Neural-network predictions for possibly hypothetical materials.

crystal	space group	case	method	remark	result
Ca2Sn2Bi	Cmmm	-	ML-r2SCAN meta-GGA	-	bulk modulus 41.5 GPa
CuZnGaS3	C222	-	ML-r2SCAN+rVV10	-	mean electron effective mass 0.202 m_e
InBr(110)/GeSe(100) heterointerface	-	-	ML-r2SCAN+rVV10 with HSE06 band edges	-	valence offset (film less substrate) 0.20 eV
Sr3B2N4	Fd-3m	neutral N vacancy, N-rich limit	ML-r2SCAN meta-GGA	-	formation energy 3.69 eV
AlV3	P4/nmm	(103) surface	ML-RPBE	-	adsorption energy of H by RPBE -0.87 eV
CsDyS4	P4/nbm	F on S's site, in the growth that favours it most	ML-r2SCAN+rVV10 with HSE06 band edges	further charges may be stable	formation energy with Fermi level in mid gap 1.34 eV
monolayer MoTe2 on Pt(110)	-	-	ML-r2SCAN+rVV10	-	unrelaxed work of separation 1.77 J/m²
ScTi2Ir3	P4/mmm	-	ML-r2SCAN meta-GGA	-	bulk modulus 212 GPa